A fitted model's guesses (not simulated directly):

ML-r2SCAN+rVV10 run on O5Si2Sr (Pnma) finished: effective hole mass = 5.3 m₀